crystal & space group & method & estimated VBM–CBM gap [eV] \\
\hline
Rb$_4$TiO$_5$ & I4, #79 & ML-HSE06 & 4.09 \\